Calculated results with some random noise added

Compound; Symmetry; Case; Theory; Migration barrier (in all three dimensions) [eV]
Sc2O3; Ia-3; H migration by the interstitial mechanism, bixbyite, charge -1; approximate DFT-HSE06; 1.43